The numbers that follow are not calculations or measurements: all are machine-learned estimates of what the specified method would give. Some random noise has been added.

Result for N on O's site next to Zn on Sc's site in cubic Sc2O3 (Ia-3), estimated HSE06 level, binding energy (positive if they attract) (between neutral defects): 0.3 eV.
For the boron–lithium complex (B_i–Li_i) in zinc(II) selenide (ZnSe), estimated HSE06 gives the binding energy (neutral pair from neutral constituents, energy released on pairing) as 0.77 eV.
Our estimated HSE06 estimate of the binding energy for neutral defects (energy released on pairing) for a vacancy of Al next to Ti on Al's site in rhombohedral LaAlO3 (R-3c) is 4.03 eV.
Estimated pairing energy (neutral pair from neutral constituents, positive = bound) for a Ru–As defect pair (Ru(Zn)–As(Se)) in ZnSe (estimated HSE06): about 2.61 eV.
The entry for the Sc$_\text{Hf}$–Bi$_\text{Si}$ pair in hafnon (HfO$_{4}$Si) records the estimated HSE06 pair binding energy (neutral pair from neutral constituents, positive means attraction) as 5.8 eV.
When the complex formed by the Pd interstitial and a B substitutional on Zn in zinc-blende ZnTe is treated with estimated HSE06, the binding energy (positive if they attract) (between neutral defects) is 1.1 eV.
As for a substitutional Re impurity at the Zr site complexed with a substitutional vanadium impurity at the Si site in zircon (ZrSiO4), the binding energy (positive if they attract) (between neutral defects) with estimated HSE06 comes out at 4.0 eV.
Based on estimated HSE06, the complex binding energy for neutral pair from neutral constituents (energy released on pairing) for Ga on Hf's site next to interstitial Au in HfSiO4 (I41/amd) is estimated at 3.37 eV.
Within the estimated HSE06 approximation, the binding energy (positive if they attract) (between neutral defects) for the (Br$_{\mathrm{Te}}$ + S$_{\mathrm{i}}$) complex in cubic cadmium(II) telluride takes the value 1.02 eV.
